Estimates for ideal, clean interfaces

formula & method & remark & work per unit area to separate the interface into two free surfaces [J m⁻²] \\
\hline
tetragonal magnesium silicon arsenide (001)/rhombohedral cesium oxide (10-14) interface & ML-estimated r2SCAN+rVV10 & - & 1 \\
cubic HfRu (100)/hexagonal Hf$_{5}$Si$_{3}$ (10-10) interface & ML-estimated r2SCAN+rVV10 & - & 5.19 \\
hexagonal niobium disilicide (0001)/cubic nickel (100) interface & ML-estimated r2SCAN+rVV10 & - & 4.99 \\
Pm-3m KTaO3(110) on Fm-3m RbCl(110) & ML-estimated r2SCAN+rVV10 & - & 0.5 \\
P4/mmm FeNi(101) on I41/amd TbVO4(110) & ML-estimated r2SCAN+rVV10 & this method failed a lab check: work of separation & 1.57 \\
hexagonal tantalum disulfide (0001)/cubic nickel (110) interface & ML-estimated r2SCAN+rVV10 & - & 2.18 \\
cubic holmium monotelluride (100)/tetragonal lutetium orthovanadate (110) interface & ML-estimated r2SCAN+rVV10 & this method failed a lab check: work of separation & 0.89 \\
cubic silver (111)/orthorhombic scandium aluminate (100) interface & ML-estimated r2SCAN+rVV10 & this method failed a lab check: work of separation & 0.94 \\
orthorhombic Ru$_{2}$Si (100)/hexagonal tantalum digermanide (10-11) interface & ML-estimated r2SCAN+rVV10 & - & 4.39 \\
Pnma IrSi(010) on Fd-3m HfW2(111) & ML-estimated r2SCAN+rVV10 & - & 5.1 \\
cubic PaAs (100)/tetragonal BaNb$_{7}$O$_{9}$ (001) interface & ML-estimated r2SCAN+rVV10 & - & 2.34 \\
tetragonal copper gallium sulfide (110)/monoclinic Cu$_{2}$SiSe$_{3}$ (010) interface & ML-estimated r2SCAN+rVV10 & - & 1.26 \\